Machine-learning estimates (not first-principles results)

[ML-r2SCAN+rVV10 shifted to the HSE06 gap] In2Mg2S2Se3 (P-3m1): energy at which direct absorption first reaches 1 per micrometre = 2.09 eV
[ML-r2SCAN shifted to the HSE06 gap] Ag2F6O3Ta2 (P21/m): energy at which direct absorption first reaches 1 per micrometre = 5.01 eV